Calculated results with some random noise added

1. alpha-aluminium oxide (R3̄c), C_Al-C_Al complex: approximate HSE06 hybrid DFT pairing energy (C_Al⁺¹ + C_Al⁺¹ → (C_Al–C_Al)⁺², positive if bound) 1.51 eV
2. HfO2 (Pca21), N on O's site next to a vacancy of O: approximate HSE06 hybrid DFT (remark: a level of N_O–v_O may be missing) pairing energy (N_O⁻¹ + V_O⁻² → (N_O–V_O)⁻³, positive if bound) -0.22 eV
3. IGZO (P2/m), F_O-Al_Ga complex, an ordered alloy: approximate HSE06 hybrid DFT pairing energy (neutral pair from neutral constituents, positive if bound) 0.09 eV
4. wurtzite aluminum nitride (P6₃mc), Nᵢ-Ga_Al complex: approximate HSE06 hybrid DFT pairing energy (Ga_Al⁰ + Nᵢ⁻³ → (Ga_Al–Nᵢ)⁻³, positive if bound) 0.23 eV